triclinic AgCu3Ge6Se12Tl2 (P1), Cu-site vacancy (VCu)
functional: ML-r²SCAN+rVV10 with HSE06 band edges
remark: further charges may be stable
(0/-1) defect level above the top of the valence band: 0.05 eV

SnO2(101) on a NaCl(100) substrate
functional: ML-r²SCAN+rVV10 with HSE06 band edges
valence band offset ΔEv (positive if lower in NaCl): 0.32 eV